1. Ba11Os4O24 (Cm, No. 8): ML-r²SCAN elastic constant (C33) 126 GPa